Compound; Symmetry; Functional; Remark; Result
Ba2Ge2Bi2O11; P3; ML-HSE06; -; volume 16 Å³ per atom
La2Pd4PtSn3; P-4m2; ML-r2SCAN; -; interband ε2 (1.5 eV) 15
HgCoCl₄ (mercury cobalt chloride); R-3m; ML-r²SCAN+U+rVV10; -; distance to the next valence band of its spin 0.01 eV
Au-Cu compound Au₅Cu; P-62m; ML-r2SCAN; -; interband ε2 (3 eV) 7.7
ordered YIn₀.₂Ga₀.₈; P4/mmm; ML-r2SCAN; -; resistivity times mean free path along worst axis 37 ×10⁻¹⁶ Ω m²
cubic CuBr(110)/brownmillerite Ba₂In₂O₅(100) interface; -; ML-r²SCAN+rVV10; -; interface dipole 0.3 eV
MnIr₃Ge₂ (manganese iridium germanide); P6₃/mmc; ML-r2SCAN; -; resistivity times mean free path 16 ×10⁻¹⁶ Ω m²
Ca₂Ni₄ZnSb₃ (calcium nickel zinc antimonide); P-4m2; ML-r2SCAN; -; elastic constant (C11) 146 GPa
melt-quenched amorphous Ni₀.₇N₀.₃; -; ML-r2SCAN; a learned potential made the glass; mean bond length 2.35 Å
Zn₄B₆O₁₂S; I-43m; ML-r²SCAN shifted to the HSE06 gap; -; Abbe number 64
NiAg₂O₄ (nickel silver oxide); C2/m; ML-r2SCAN; -; longitudinal sound speed 4.7 km/s
Zr-Ti-Bi compound ZrTi₆Bi₆; P6/mmm; ML-r2SCAN; -; absorption of a small sphere in water (700 to 1350 nm) 4.7 μm²/μm³